Properties predicted by machine learning for possibly hypothetical materials (not simulated directly).

- amorphous aluminum hafnium niobium oxynitride (Hf/(Al+Hf+Nb) = 0.43, Nb/(Al+Hf+Nb) = 0.12, N/(N+O) = 0.35): ML-r2SCAN with HSE06's shift (remark: a learned potential made the glass; this method failed a lab check) estimated Tauc gap 3.5 eV
- vanadium(IV) oxide sulfate (space group #5), (110) surface, from the bulk band edges: ML-HSE06 valence band maximum below the vacuum level 9.2 eV
- SrHoGaO4 (space group Pnma), (001) surface: ML-r2SCAN (remark: 4f levels left out) valence band maximum below the vacuum level 5.5 eV
- P4/nmm LaOCl(001) on I4mm Pb2ZrTiO6(100) [perovskite (110)]: ML-r2SCAN+rVV10 (remark: this method failed a lab check) work of interfacial separation 0.9 J/m2
- HfMg gate on amorphous HfO₂: ML-r2SCAN (remark: a learned potential made the glass) ideal work of separation with unrelaxed surfaces 2.4 J/m2
- film of CaGe on AlGaN₂(0001̄): ML-r2SCAN with HSE06 band edges (remark: this method failed a lab check) Ec − EF at the interface 2.2 eV
- film of BiNbO₄(010) on Cu₃VS₄(110): ML-r2SCAN+rVV10 (remark: this method failed a lab check) work of interfacial separation 0.8 J/m2
- Al(001) on SrO(001) (rock salt structure): ML-r2SCAN+rVV10 with HSE06 band edges Ec − EF at the interface 1.4 eV
- LiHoCdP₂ (space group #129), (102) surface: ML-r2SCAN surface energy γ 0.7 J/m2
- bcc chromium, dilute Ag dopant: ML-r2SCAN solution enthalpy referenced to the pure solute element 1.9 eV
- body-centered cubic molybdenum, dilute Zr dopant: ML-r2SCAN solution enthalpy referenced to the pure solute element -0.2 eV
- film of VAu₂ on AlGaN₂(0001): ML-r2SCAN interface energy per unit area 1.1 J/m2